Estimates from a network trained on simulations (not calculations):

Co3B on AlGaSb2(110) | ML-r2SCAN with HSE06 band edges (remark: this method failed a lab check) | Schottky barrier to the conduction band: 0.4 eV
La5Si3/AlN (10-10) | ML-r2SCAN with HSE06 band edges (remark: this method failed a lab check) | Schottky barrier to the conduction band: 2.4 eV
Ti2N on BAs(001) | ML-r2SCAN with HSE06 band edges (remark: this method failed a lab check) | Schottky barrier to the conduction band: 1.2 eV
LaPt2/AlGaN2 (10-10) | ML-r2SCAN with HSE06 band edges (remark: this method failed a lab check) | Schottky barrier to the conduction band: 2.4 eV
WB2/β-Ga2O3 (001) | ML-r2SCAN with HSE06 band edges (remark: this method failed a lab check) | Schottky barrier to the conduction band: 0.3 eV
MoPt2Si3/GaN (000-1) | ML-r2SCAN with HSE06 band edges (remark: this method failed a lab check) | Schottky barrier to the conduction band: 0.7 eV
VSb2 on AlN(10-10) | ML-r2SCAN with HSE06 band edges (remark: this method failed a lab check) | Schottky barrier to the conduction band: 2.4 eV
ScB2/BP (001) | ML-r2SCAN with HSE06 band edges (remark: this method failed a lab check) | Schottky barrier to the conduction band: 0.9 eV
Cr3Si/Ge (110) | ML-r2SCAN with HSE06 band edges (remark: this method failed a lab check) | Schottky barrier to the conduction band: 0.5 eV
Nb4N5/N-terminated diamond (100) | ML-r2SCAN with HSE06 band edges (remark: this method failed a lab check) | Schottky barrier to the conduction band: 3.3 eV
WB/N-terminated diamond (111) | ML-r2SCAN with HSE06 band edges (remark: this method failed a lab check) | Schottky barrier to the conduction band: 1.3 eV
V3Si/H-terminated diamond (111) | ML-r2SCAN with HSE06 band edges (remark: this method failed a lab check) | Schottky barrier to the conduction band: 4.8 eV
Yb3Ge5/InAlAs2 (001) | ML-r2SCAN with HSE06 band edges (remark: this method failed a lab check) | Schottky barrier to the conduction band: 0.2 eV
AuGa on AlN(10-10) | ML-r2SCAN with HSE06 band edges (remark: this method failed a lab check) | Schottky barrier to the conduction band: 2.7 eV
IrSn on CdSe(10-10) | ML-r2SCAN with HSE06 band edges (remark: this method failed a lab check) | Schottky barrier to the conduction band: 0.0 eV
YSb/F-terminated diamond (111) | ML-r2SCAN with HSE06 band edges (remark: this method failed a lab check) | Schottky barrier to the conduction band: 0.6 eV
HfZn2/4H-SiC (000-1) | ML-r2SCAN with HSE06 band edges (remark: this method failed a lab check) | Schottky barrier to the conduction band: 1.5 eV
TiOs/SiGe (110) | ML-r2SCAN with HSE06 band edges (remark: this method failed a lab check) | Schottky barrier to the conduction band: 0.5 eV
HfB2/GaN (0001) | ML-r2SCAN with HSE06 band edges (remark: this method failed a lab check) | Schottky barrier to the conduction band: 1.6 eV
Ag/GaN (10-10) | ML-r2SCAN with HSE06 band edges (remark: this method failed a lab check) | Schottky barrier to the conduction band: 1.4 eV
WIr3/Ge (111) | ML-r2SCAN with HSE06 band edges (remark: this method failed a lab check) | Schottky barrier to the conduction band: 0.6 eV
PtAl2/Ga2AsSb (001) | ML-r2SCAN with HSE06 band edges (remark: this method failed a lab check) | Schottky barrier to the conduction band: 0.2 eV
AuCu3/InP (100) | ML-r2SCAN with HSE06 band edges (remark: this method failed a lab check) | Schottky barrier to the conduction band: 0.4 eV
YB2 on AlGaN2(000-1) | ML-r2SCAN with HSE06 band edges (remark: this method failed a lab check) | Schottky barrier to the conduction band: 0.5 eV
Fe5Si3 on Si(001) | ML-r2SCAN with HSE06 band edges (remark: this method failed a lab check) | Schottky barrier to the conduction band: 0.6 eV
Ta3Sn/4H-SiC (000-1) | ML-r2SCAN with HSE06 band edges (remark: this method failed a lab check) | Schottky barrier to the conduction band: 1.6 eV
Sc2Pt on AlN(10-10) | ML-r2SCAN with HSE06 band edges (remark: this method failed a lab check) | Schottky barrier to the conduction band: 2.7 eV
NiSi2/β-Ga2O3 (001) | ML-r2SCAN with HSE06 band edges (remark: this method failed a lab check) | Schottky barrier to the conduction band: 0.4 eV
PdH/AlGaAs2 (001) | ML-r2SCAN with HSE06 band edges (remark: this method failed a lab check) | Schottky barrier to the conduction band: 1.0 eV
Ni2In/InP (100) | ML-r2SCAN with HSE06 band edges (remark: this method failed a lab check) | Schottky barrier to the conduction band: 0.3 eV
ZrC/SiGe (110) | ML-r2SCAN with HSE06 band edges (remark: this method failed a lab check) | Schottky barrier to the conduction band: 0.6 eV
ZrPd3/3C-SiC (110) | ML-r2SCAN with HSE06 band edges (remark: this method failed a lab check) | Schottky barrier to the conduction band: 0.6 eV